Estimated by a model fitted to DFT

crystal & method & remark & work of separation W$_{sep}$ [J/m²] \\
\hline
ZnPdF$_6$(0001) (R$\bar{3}$) on top of As$_2$O$_5$(101) (P2$_1$2$_1$2$_1$) & surrogate r2SCAN+rVV10 & - & 0.5 \\
I41md TaP(001) on Pm-3m TbMg(111) & surrogate r2SCAN+rVV10 & - & 3.2 \\
Cmcm ScGe2(021) on I4/mmm Y2BiO2(001) & surrogate r2SCAN+rVV10 & - & 2.5 \\
LiPb(11$\bar{2}$0) (R$\bar{3}$m) on top of NiSi(011) (Pnma) & surrogate r2SCAN+rVV10 & - & 1.5 \\
TiSb$_2$(112) (I4/mcm) on top of Pd$_3$Sn(111) (Pm$\bar{3}$m) & surrogate r2SCAN+rVV10 & - & 2.2 \\
SrNbO$_3$(010) (Pnma) on top of Sb$_2$S$_3$(100) (Pnma) & surrogate r2SCAN+rVV10 & this method failed a lab check: work of separation & 1.1 \\
MgGeP$_2$(110) (I$\bar{4}$2d) on top of NaF(100) (Fm$\bar{3}$m) & surrogate r2SCAN+rVV10 & - & 0.4 \\
HoTl(111) (Pm$\bar{3}$m) on top of HoHg(110) (Pm$\bar{3}$m) & surrogate r2SCAN+rVV10 & - & 1.9 \\
Ni$_3$P(101) (I$\bar{4}$) on top of GaN(110) (F$\bar{4}$3m) & surrogate r2SCAN+rVV10 & this method failed a lab check: work of separation & 1.9 \\
Fe$_3$Al$_2$Si$_4$(010) (Cmcm) on top of PdCoO$_2$(0001) (R$\bar{3}$m) & surrogate r2SCAN+rVV10 & - & 5.2 \\
CuS$_2$(100) (Pa$\bar{3}$) on top of YGe$_3$(021) (Cmcm) & surrogate r2SCAN+rVV10 & - & 1.1 \\
KDyS$_2$(10$\bar{1}$4) (R$\bar{3}$m) on top of BiSe$_2$(100) (C2/m) & surrogate r2SCAN+rVV10 & - & 0.6 \\
Hf$_3$AlN(021) (Cmcm) on top of Ba$_2$Nb$_5$O$_9$(001) (P4/mmm) & surrogate r2SCAN+rVV10 & - & 2.4 \\
P4/mmm TiAl(101) on P42/mnm IrO2(110) & surrogate r2SCAN+rVV10 & - & 4.7 \\
HfB$_2$(0001) (P6/mmm) on top of B$_6$P(0001) (R$\bar{3}$m) & surrogate r2SCAN+rVV10 & this method failed a lab check: work of separation & 6.1 \\
K(110) in contact with Nb$_2$O$_5$(110) (B-type pentoxide structure) & surrogate r2SCAN+rVV10 & this method failed a lab check: a work of adhesion's change between two substrates & 1.4 \\